formula & symmetry & case & functional & remark & result \\
\hline
GaSb$_{0.875}$As$_{0.125}$/Al$_{0.9375}$In$_{0.0625}$As heterojunction grown on In$_{0.375}$Al$_{0.625}$As(001) & - & - & ML-HSE06 + spin-orbit coupling & this method failed a lab check & valence band discontinuity ΔE$_{v}$ (positive if higher in the first layer) 1.3 eV \\
ordered YCd$_{0.4}$Hg$_{0.6}$InS$_{4}$ & P$\bar{1}$, #2 & - & ML-r²SCAN & - & electronic contribution to the dielectric constant 6.4 \\
In0.3125Ga0.6875Sb0.5625P0.4375/Al0.625Ga0.375As0.75Sb0.25 on GaAs(001) & - & - & ML-HSE06 + spin-orbit coupling & this method failed a lab check & conduction band discontinuity ΔE$_{c}$ (positive if higher in the second layer) 0.1 eV \\
monolayer TiS3 on graphite & - & - & ML-r2SCAN+rVV10 & - & unrelaxed interfacial cleavage energy 0.3 J/m^2 \\
C$_{10}$H$_{12}$Nd$_{2}$O$_{14}$ & P$\bar{1}$, #2 & V$_{C}$ defect, under the most favorable growth conditions for the defect & ML-r2SCAN+rVV10 with HSE06 band edges & further charges may be stable & formation energy with the Fermi level at midgap 1.3 eV \\
P42/mnm RuO2(101) on C2/c Nb2O5(100) & - & - & ML-r2SCAN+rVV10 & this method failed a lab check & work of separation W$_{sep}$ 2.6 J/m^2 \\
ordered Mg$_{0.75}$Zn$_{0.25}$In$_{2}$S$_{4}$ & P$\bar{4}$m2, #115 & V$_{S}$ defect, under the most favorable growth conditions for the defect & ML-r2SCAN+rVV10 with HSE06 band edges & further charges may be stable & formation energy with the Fermi level at midgap 0.5 eV \\
CaInSi2 & Cmcm & neutral In vacancy, In-rich & ML-r²SCAN & - & E$_{form}$ 0.4 eV \\
ZrMnIn$_{5}$ & P4/mmm, #123 & - & ML-r²SCAN & - & electron-phonon resistivity at 300 K 34 μΩ cm \\
Na$_{4}$Si$_{2}$S$_{5}$ & P$\bar{1}$, #2 & - & ML-r²SCAN & - & predicted band-gap energy 3.5 eV \\
amorphous Si$_{0.67}$Al$_{0.21}$Y$_{0.12}$O$_{1.675}$N$_{0.107}$ & - & - & an ML model of a learned potential & - & dens. 2.7 g/cc \\
K$_{3}$Ba$_{2}$NpO$_{6}$(114) slab & I4$_{1}$/a, #88 & - & ML-r²SCAN & - & surface energy γ 0.5 J/m^2 \\
Mg$_{3}$ZrSc$_{12}$Au$_{3}$N(110) slab & Pm$\bar{3}$m, #221 & - & ML-r²SCAN & - & electron work function 3.2 eV \\
amorphous Ta5Te5S90 & - & - & an ML model of a learned potential & - & dens. 2.5 g/cc \\
PH$_{13}$Pb$_{2}$C$_{4}$SeO$_{3}$ & P1, #1 & - & ML-HSE06 & - & predicted band-gap energy 3.4 eV \\
R-3c Cr2O3(01-12) on R-3m RbSmO2(10-14) & - & - & ML-r2SCAN+rVV10 & this method failed a lab check & work of separation W$_{sep}$ 1.4 J/m^2 \\
Ge/Ge$_{0.96875}$Si$_{0.03125}$ heterojunction grown on GaAs(001) & - & - & ML-HSE06 + spin-orbit coupling & this method failed a lab check & conduction band discontinuity ΔE$_{c}$ (positive if higher in the second layer) 0.0 eV \\
Im-3m Nb(110) on F-43m CdSe(110) & - & - & ML-r2SCAN+rVV10 with HSE06 band edges & this method failed a lab check & electron injection barrier -0.4 eV \\
amorphous Ga$_{4}$Te$_{94}$S$_{2}$ & - & - & ML-r2SCAN+rVV10 & a learned potential made the glass & dens. 5.7 g/cc \\
CoAl(110) on LiCl(110) (rock salt structure) & - & - & ML-r2SCAN+rVV10 with HSE06 band edges & - & electron injection barrier 3.7 eV \\
film of 3C-Ag(100) on orthorhombic SrZnO$_{2}$(101), coincidence cell 2 & - & - & ML-r2SCAN+rVV10 with HSE06 band edges & this method failed a lab check & electron injection barrier 1.8 eV \\
film of cubic SrHg(110) on monoclinic ScNbO$_{4}$(010) & - & - & ML-r2SCAN+rVV10 with HSE06 band edges & this method failed a lab check & electron injection barrier 0.6 eV \\
CsEuMo$_{2}$O$_{8}$ & Pccm, #49 & - & ML-r²SCAN & - & static ε$_{r}$ 10 \\
amorphous Sn$_{6}$Ge$_{15}$As$_{44}$Te$_{35}$ & - & - & an ML model of a learned potential & - & dens. 5.2 g/cc \\
KMgUBr$_{6}$ & P$\bar{3}$1c, #163 & - & ML-r2SCAN+U+rVV10 & - & electron effective mass m* 9 m₀ \\
orthorhombic Sc$_{2}$Te$_{3}$(001)/B3 AlSb(110) heterojunction & - & - & ML-r2SCAN+rVV10 with HSE06 band edges & - & valence band discontinuity ΔE$_{v}$ (positive if higher in the film) 0.3 eV \\
Pd$_{4}$InCr(100) slab & C2/c, #15 & - & ML-r²SCAN & - & electron work function 4.4 eV \\
Ti$_{3}$Cu$_{4}$IrPd$_{2}$ & I4/mmm, #139 & - & ML-r²SCAN & - & G-modulus 64 GPa \\
amorphous Si61V20Al19 oxide & - & - & ML-r2SCAN+rVV10 & a learned potential made the glass & formation energy per atom -2.9 eV atom⁻¹ \\
zinc pyrovanadate & C2/c, #15 & Li$_{Zn}$ defect & ML-r2SCAN with HSE06 band edges & further charges may be stable & (1+/0) level relative to the valence band maximum 0.7 eV \\
Mg3Rh4Si & I4/mmm & neutral Si vacancy, Si-rich & ML-r²SCAN & - & E$_{form}$ 4.5 eV \\
manganese in cobalt at 800 K & - & - & ML-r²SCAN & - & GB segregation free energy -0.2 eV \\